Output of a DFT surrogate for known or invented materials

Within ML-r²SCAN, Pt4As (P4/nmm) is found to have a magnetic moment per atom of 0.000 μB per atom. KLiZnSiSe4 (P4/nbm) was studied in ML-r²SCAN+rVV10, where its magnetic moment per atom equals 0.000 μB per atom. Within ML-r²SCAN, Co2TiTl (P4/mmm) is found to have a magnetic moment per atom of 0.001 μB per atom. Within ML-r²SCAN+U+rVV10, Rb2VBr5F (I4mm) is found to have a magnetic moment per atom of 0.004 μB per atom. Ba2GeSiN4 (Cmc21) was studied in ML-r²SCAN, where its magnetic moment per atom equals 0.000 μB per atom. Hf4Pa2Ti2V5Co4 (P-3m1) was studied in ML-r²SCAN, where its magnetic moment per atom equals 0.001 μB per atom. Within ML-r²SCAN+rVV10, Li16V3S11 (R-3m) is found to have a magnetic moment per atom of 0.001 μB per atom. Within ML-r²SCAN, U2AsTe (P-1) is found to have a magnetic moment per atom of 0.581 μB per atom. Cr5B4 (Pnma) was studied in ML-r²SCAN, where its magnetic moment per atom equals 0.001 μB per atom. Ni3Pt2B2 (C2/c) was studied in ML-r²SCAN, where its magnetic moment per atom equals 0.000 μB per atom. Within ML-r²SCAN+rVV10, Li2GdScS4 (P2/m) is found to have a magnetic moment per atom of 0.000 μB per atom. Within ML-r²SCAN, Cu4P2Co (P21/m) is found to have a magnetic moment per atom of 0.001 μB per atom.